Q: What does ML-DFT (r2SCAN) give for CrCuHfS$_4$ (P2/m)?
A: The electron band mass is 0.56 m0.

Task: estimate the ML-r²SCAN+rVV10 result for BrCuP$_4$S$_3$ (P$\bar{1}$).
Answer: electron band mass 1.93 m0

Task: estimate the ML-r²SCAN+rVV10 result for C$_{11}$H$_6$O$_3$ (C2/c).
Answer: electron band mass 4.8 m0

Q: What does ML-DFT (r2SCAN) give for Cl$_3$CuLi$_2$ (Imm2)?
A: The electron band mass is 0.47 m0.